Estimates, from a fitted model

Columns: ML-estimated electron affinity [electronvolts]; ML-estimated formation enthalpy [eV per atom]; ML-estimated thermal conductivity λ [W/(m K)]; ML-estimated melting temperature [kelvins]
P$_{0.02}$As$_{1.98}$S$_{5}$ is 3.87 -0.11 2.2 481
CsLi2ZnI5 is 2.06 -1.31 0.46 679
Cs$_{3}$P is 0.57 -0.39 0.49 752
Sb0.58P0.42 is 4.25 -0.02 7.1 862
CsK$_{2}$As (Fm$\bar{3}$m) is 0.92 -0.49 0.65 881
TeS$_{3}$ is 4.20 0.00 1.6 527
SrCaAl$_{2}$Si$_{2}$N$_{6}$ is 0.56 -1.50 4.6 1923
ZrSi$_{2}$N$_{4}$ (Aea2) is 2.70 -1.38 10 2051